Machine-learning estimates

At the ML-r2SCAN+rVV10 with HSE06 band edges level, the SnO (001)–Rh (111) interface shows a φ_Bn of -0.06 eV. According to ML-r2SCAN+rVV10 with HSE06 band edges, the SrSnO₃ (001)–Ca (111) interface has a φ_Bn of -0.30 eV. According to ML-r2SCAN+rVV10 with HSE06 band edges, the Mg-terminated KMgF₃ (001)–Os (0001) interface has a φ_Bn of 5.12 eV. According to ML-r2SCAN+rVV10 with HSE06 band edges, CuAu(101) on Nb2O5(100) (B-type pentoxide structure) has a φ_Bn of 0.36 eV. At the ML-r2SCAN+rVV10 with HSE06 band edges level, the CaZrO₃ (001)–Cu (111) interface shows a φ_Bn of 1.91 eV. At the ML-r2SCAN+rVV10 with HSE06 band edges level, the MgF₂ (110)–Sn (100) interface shows a φ_Bn of 2.65 eV. At the ML-r2SCAN+rVV10 with HSE06 band edges level, NiAl(110) on Sr-ended SrSnO3(010) (orthorhombic perovskite structure) shows a φ_Bn of 0.04 eV. According to ML-r2SCAN+rVV10 with HSE06 band edges, Na(110) on ScPO4(100) (zircon structure) has a φ_Bn of 1.06 eV. According to ML-r2SCAN+rVV10 with HSE06 band edges, the ZrO2-terminated BaZrO₃ (001)–NiAl (110) interface has a φ_Bn of 1.47 eV. At the ML-r2SCAN+rVV10 with HSE06 band edges level, the YTaO₄ (−111)–Pt (111) interface shows a φ_Bn of 2.65 eV. At the ML-r2SCAN+rVV10 with HSE06 band edges level, the YOF (0001)–Pt₃Sn (111) interface shows a φ_Bn of 3.85 eV. According to ML-r2SCAN+rVV10 with HSE06 band edges, Pd(001) on MgF2(101) (rutile structure) has a φ_Bn of 3.79 eV. According to ML-r2SCAN+rVV10 with HSE06 band edges, the LiAlO₂ (100)–Ga (010) interface has a φ_Bn of 2.87 eV. According to ML-r2SCAN+rVV10 with HSE06 band edges, the LaInO₃ (010)–Co (0001) interface has a φ_Bn of 1.77 eV. According to ML-r2SCAN+rVV10 with HSE06 band edges, Ga(010) on YAlO3(001) (orthorhombic perovskite structure) has a φ_Bn of 3.28 eV. According to ML-r2SCAN+rVV10 with HSE06 band edges, the CaCO₃ (10−14)–Au (001) interface has a φ_Bn of 4.36 eV.